* NaMg3(HPO4)2(PO4) (C2/c): ML-r2SCAN mh* (DOS) 9.9 mₑ
* In₂Sr₄Te₂S₅ (R3c): ML-r²SCAN+rVV10 specific heat cv at 298 K 0.308 kJ/(kg K)
* C₁₈H₃₀Ag₆N₄O₁₈V₂ (P1̄): ML-r²SCAN+rVV10 shifted to the HSE06 gap n(589 nm) 1.82
* Co₃Pd₅ (Cmmm): ML-r2SCAN reflectance at 450 nm 63.3 %
* Cu3Mg2O8 (P-1): ML-r²SCAN+U shifted to the HSE06 gap long-wavelength refractive index 2.67
* CdS (P63mc), neutral S vacancy, S-rich: ML-r2SCAN unrelaxed defect formation energy 3.79 eV
* Ca₂Mg₁₅Sr₂ (R3̄m): ML-r2SCAN reflectance at 450 nm 77.6 %
* Zn₃NiBa (Pm3̄m): ML-r2SCAN ε2 at 3 eV excluding the intraband (Drude) term 14.2
* Nb4MgIr5 (P4/mmm): ML-r2SCAN ε2 at 633 nm 26.2
* Ba₂Y₄In₅SnGe₃Au₄ (Pmmm): ML-r2SCAN mean sound velocity vm 2.34 km/s
* Sc3Pb2Zn (P4/mmm): ML-r2SCAN root-mean-square Fermi velocity 4.32 ×10⁵ m/s
* Ir₃Si₄ (Pnma): ML-r2SCAN calculated density 11.3 g/cm^3
* AcEu₃O₆ (Cmc2₁): ML-r²SCAN shifted to the HSE06 gap long-wavelength refractive-index anisotropy 0.041
* Pd₂Mo₃Al₁₅Nb₄ (P4/mmm): ML-r2SCAN reflectance at 633 nm 53.1 %
* lithium sodalite (Al₃Li₄Si₃O₁₂Cl): ML-r2SCAN vibrational Helmholtz free energy at 1000 K -141 meV atom⁻¹
* V₈ZnO₁₆ (P1̄): ML-r²SCAN+U d ln μ/d ln V of the magnetic moment μ 0.25
* Mn₂AgRb₃Br₉ (P3̄m1): ML-r²SCAN+U+rVV10 largest principal plasma frequency 1.49 eV
* PdNa₂Br₂F₄ (I4/mmm): ML-r²SCAN shifted to the HSE06 gap real part of the refractive index at 589 nm with the electric field perpendicular to c 2.05
* CoAs₂Te₂O₁₀ (P1̄): ML-r²SCAN+U T_MFA 13.0 K
* Mg₂BaSe₂ (I4/mmm): ML-r2SCAN DOS effective mass md* of the conduction band 0.88 mₑ
* Mg₂SrBa₃Te₂O₁₂ (R3m): ML-r2SCAN hole polaron coupling constant (Froehlich alpha) 4.8
* C₉H₉Br₂CuS₂ (C2/m): ML-r²SCAN+rVV10 Poisson's coefficient ν 0.320
* BiPbBa₃K (Pbca): ML-r²SCAN with spin–orbit coupling spin-splitting coefficient α for conduction electrons 0.0000 eV Å
* Ag6BrCl5 (P3m1): ML-r2SCAN Eg (r2SCAN, no SOC) 1.40 eV